Estimates for ideal, clean interfaces

We ran ML-predicted r2SCAN+rVV10 on calcium (111) (Fm-3m) with a niobium diarsenide (001) (C2/m) overlayer and found that its work of separation is 2.97 J/m².
We ran ML-predicted r2SCAN+rVV10 on Pnma PdGe(101) on R-3m RbTmO2(10-11) (remark: this method failed a lab check: work of separation) and found that its work of separation is 0.63 J/m².
We ran ML-predicted r2SCAN+rVV10 on Im-3m Cr(111) on Pnma SrCaGe(001) (remark: this method failed a lab check: work of separation) and found that its work of separation is 1.61 J/m².
When F-43m AlSb(110) on I-42d CdGeAs2(101) is calculated with ML-predicted r2SCAN+rVV10, the work of separation is 0.78 J/m².
We ran ML-predicted r2SCAN+rVV10 on sodium phosphide (10-10) (P6_3/mmc) with a trinickel phosphide (101) (I-4) overlayer (remark: this method failed a lab check: work of separation) and found that its work of separation is 1.45 J/m².
When tantalum pentoxide (110) (C2/c) with a CoPt (100) (P4/mmm) overlayer is calculated with ML-predicted r2SCAN+rVV10 (remark: this method failed a lab check: work of separation), the work of separation is 1.34 J/m².
When barium aluminate (10-10) (P6_322) with a cadmium (0001) (P6_3/mmc) overlayer is calculated with ML-predicted r2SCAN+rVV10 (remark: this method failed a lab check: work of separation), the work of separation is 0.74 J/m².
We ran ML-predicted r2SCAN+rVV10 on MgPSe3 (0001) (R-3) with a lithium sulfide (111) (Fm-3m) overlayer and found that its work of separation is 0.25 J/m².
When P6/mmm TiB2(10-12) on P63/mmc Zn(0001) is calculated with ML-predicted r2SCAN+rVV10, the work of separation is 2.61 J/m².
We ran ML-predicted r2SCAN+rVV10 on gallium selenide (0001) (P-6m2) with a HgCdTe2 (112) (P-4m2) [zincblende (110)] overlayer and found that its work of separation is 0.19 J/m².
We ran ML-predicted r2SCAN+rVV10 on Fm-3m NbC(100) on P63/mmc Ta2AlC(0001) and found that its work of separation is 4.29 J/m².
When niobium-germanium (100) (Pm-3n) with a Pt2Te3 (0001) (R-3m) overlayer is calculated with ML-predicted r2SCAN+rVV10, the work of separation is 2.14 J/m².
When calcium hydride bromide (001) (P4/nmm) with a cesium fluoride (100) (Fm-3m) overlayer is calculated with ML-predicted r2SCAN+rVV10, the work of separation is 0.14 J/m².
We ran ML-predicted r2SCAN+rVV10 on a lanthanum (001)/rhenium diboride (10−10) (rhenium diboride type) stack (remark: this method has passed no lab check, and failed one on pairs that react) and found that its work of separation is 3.31 J/m².
We ran ML-predicted r2SCAN+rVV10 on Cmcm NiB(010) on Pnma GeSe(100) (remark: this method failed a lab check: work of separation) and found that its work of separation is 1.16 J/m².
When nickel nitride (10-11) (P6_322) with a zinc (0001) (P6_3/mmc) overlayer is calculated with ML-predicted r2SCAN+rVV10, the work of separation is 3.69 J/m².